A fitted model's guesses for known or invented materials:

TaOCl2 in C2, neutral O vacancy, O-rich by ML-r2SCAN+rVV10 -> defect formation enthalpy ΔH_f 5.97 eV
Na5Co3F14 in P2_1/c, neutral Na vacancy defect (Vac(Na)), in the sodium-rich limit by ML-r2SCAN+U -> defect formation enthalpy ΔH_f 6.01 eV
Bi4GeO7 in P-3m1, neutral O vacancy defect (Vac(O)), in the oxygen-rich limit by ML-r2SCAN+D4 -> defect formation enthalpy ΔH_f 2.71 eV
CuAlSe2 in I-42d, neutral Cu vacancy defect (Vac(Cu)), in the copper-rich limit by ML-r2SCAN+rVV10 -> defect formation enthalpy ΔH_f 0.19 eV
Cs3La2YO6 in C2/m, neutral O vacancy defect (Vac(O)), in the oxygen-rich limit by ML-r2SCAN -> defect formation enthalpy ΔH_f 6.42 eV
orthorhombic MnCoGe, neutral Mn vacancy defect (Vac(Mn)), in the manganese-rich limit by ML-r2SCAN -> defect formation enthalpy ΔH_f 1.59 eV
CuAu5Se3 in P2_1/m, neutral Cu vacancy defect (Vac(Cu)), in the copper-rich limit by ML-r2SCAN+rVV10 -> defect formation enthalpy ΔH_f 0.48 eV
Cs3AsS3 in P213, neutral S vacancy, S-rich by ML-r2SCAN -> defect formation enthalpy ΔH_f 2.19 eV